Estimates for ideal, clean interfaces

When the TiO2 (110) (P4_2/mnm)/trigonal CuScS2 (11-20) interface is calculated with ML-estimated r²SCAN+rVV10, the work of separation (WoS) is 1.2 J m-2.
When the rhombohedral Ca2Pt3O8 (0001)/cubic SnF3 (111) interface is calculated with ML-estimated r²SCAN+rVV10, the work of separation (WoS) is 1.2 J m-2.